Properties predicted by machine learning for materials that may not exist (not simulated directly)

At the ML model of a dielectric-dependent hybrid + SOC level, Ba0.5Pb0.5ZrO3/barium stannate on a (001) BaTiO3 substrate (remark: this method failed a lab check) shows a CBM of BaSnO3 relative to Ba0.5Pb0.5ZrO3 of -1.76 eV. At the ML-r2SCAN level, Sb as a dilute alloying solute in iron in Pm-3n shows an impurity solution energy relative to its pure element of 0.58 eV.